Hf2Te13 in C2/m, monoclinic | ML-r2SCAN+D4 | enthalpy of formation -0.35 eV atom⁻¹
Rb3BAs2 in Immm, orthorhombic | ML-r2SCAN+rVV10 | enthalpy of formation -0.48 eV atom⁻¹